tetragonal TlZnO2F [P4mm] by ML-r2SCAN shifted to the HSE06 gap + SOC → efficiency of an ideal solar cell 0.5 μm thick by direct absorption 16.2 %
monoclinic ZrSnGeO6 [C2/m] by ML-r2SCAN+rVV10 → density 6.21 g/cm³